Approximate values from a learned model (not first-principles results):

We ran ML-r²SCAN on Cu3K3P2 (R-3m, no. 166) and found that its κL (avg., isotopically pure, 300 K, r2SCAN-BTE) is 1.10 W/mK. We ran ML-HSE on InSr2S4 (P-1, no. 2) and found that its predicted band gap is 2.75 eV. When Bi2SnIn (P4/nmm, no. 129) is calculated with ML-r2SCAN+rVV10, the shear elastic modulus is 12.5 GPa. We ran ML-r2SCAN+rVV10 on LaGe9SbSe13 (C2/m, no. 12) (T = 300 K) and found that its isotope-pure lattice thermal conductivity (LTC) is 1.05 W/mK. We ran ML-r2SCAN+rVV10 with HSE06 band edges on the W (110)–orthorhombic perovskite-type CaZrO3 (001) interface and found that its ΦBn is 1.39 eV. When In0.5625Ga0.4375As0.25Sb0.75/In0.125Al0.875Sb on GaSb(001) is calculated with ML-HSE06 + spin-orbit coupling (remark: this method failed a lab check), the VBO (In0.5625Ga0.4375As0.25Sb0.75 − In0.125Al0.875Sb) is 0.31 eV. When the (101) surface of Ca8As5At (I-4) (from the bulk band edges) is calculated with ML-HSE, the ionization energy is 3.86 eV. When a Se-on-Ga antisite defect in ordered GaTe0.5Se0.5 (R3m, no. 160) is calculated with ML-r2SCAN with HSE06 band edges (remark: further charges may be stable), the (0/−1) thermodynamic transition level above the valence band edge is 0.21 eV. When MgBi2O5 (Pbca, no. 61) is calculated with ML-HSE, the high-frequency relative permittivity is 4.94. When K2Mg4Cu2Ni3O13 (P-1) is calculated with ML-HSE, the predicted band gap is 2.07 eV. We ran ML-r2SCAN+rVV10 on AlHf3N7O25 (P2/c, no. 13) and found that its compression modulus is 30.9 GPa. When V on β-Ga2O3(001) is calculated with ML-r2SCAN with HSE06 band edges (remark: this method failed a lab check), the ΦBn is -0.04 eV. When Sc2Ga3Si12Sn2Sb2 (R3m, no. 160) is calculated with ML-r²SCAN, the compression modulus is 73 GPa. We ran ML-r²SCAN on RhNiZr2 (P4/mmm, no. 123) and found that its shear elastic modulus is 31.1 GPa. When cubic YIr2 (111) deposited on trigonal SrMg2Sb2 (0001) is calculated with ML-r2SCAN+rVV10 (remark: this method failed a lab check), the ideal work of separation is 2.24 J/m2. We ran ML-r²SCAN on NbHfO3N (P-1, no. 2) and found that its E_form is -2.85 eV atom⁻¹. When the (20-1) surface of DyNbO4 (C2/c) (from the bulk band edges) is calculated with ML-HSE (remark: 4f levels left out), the ionization energy is 6.75 eV. We ran ML-HSE on the (10-10) MgRa3Sb2O9 surface (P6_3/mmc, no. 194) (from the bulk band edges) and found that its ionization energy is 5.37 eV. When SnMgAs2 (I-42d, no. 122) is calculated with ML-r2SCANh (remark: without LO-TO splitting), the highest-frequency Γ mode without LO–TO splitting is 292 cm⁻¹. We ran ML-HSE on Cs on Ba's site in BaCu6Ge2S8 (Pbcm) (remark: further charges may be stable) and found that its (0/−1) thermodynamic transition level above the valence band edge is 0.06 eV. When the (0 0 1) Ir2GaZr6N2 surface (Pnma, no. 62) is calculated with ML-RPBE, the chlorine adsorption energy calculated with the RPBE functional is -2.46 eV. When Ba2Zn5Sn (Cmcm) is calculated with ML-r²SCAN, the ωp is 2.59 eV. When keutschite (Cu2AgAsS4) is calculated with ML-HSE, the predicted band gap is 1.18 eV. When Ga7Cr7K8P2S22 (P2_1/c, no. 14) is calculated with ML-r2SCAN+rVV10, the hole effective mass mh* is 6.6 mₑ. When amorphous In60Zn29Ge11 oxide is calculated with ML-r2SCAN+rVV10 (remark: a learned potential made the glass), the Young's modulus is 101 GPa. We ran ML-RPBE on the (1 1 1) ZnAuLaAs2 surface (Cm, no. 8) and found that its hydrogen adsorption energy calculated with the RPBE functional is 0.17 eV. We ran ML-HSE on a Zn-for-Zr substitution in ZrSr6O8 (Fm-3m, no. 225) (remark: further charges may be stable) and found that its (+1/0) thermodynamic transition level above the valence band edge is 0.93 eV. We ran ML-r²SCAN on La3Ga5HfO14 (I-42m) (at 300 K) and found that its isotope-pure lattice thermal conductivity (LTC) is 2.17 W/mK. When non-crystalline La0.52Zr0.37Mg0.11O1.63 is calculated with ML-r2SCAN+rVV10 (remark: a learned potential made the glass), the Young's modulus is 100 GPa. We ran ML-r2SCAN+U and HSE06 on Nd5V2S12 (C2) and found that its static k value is 18.9. When the (100) surface of B4CO4 (Cmc21) (from the bulk band edges) is calculated with ML-HSE, the ionization energy is 9.45 eV. When V8B (R-3, no. 148) is calculated with ML-r²SCAN, the predicted band gap is 0.00 eV.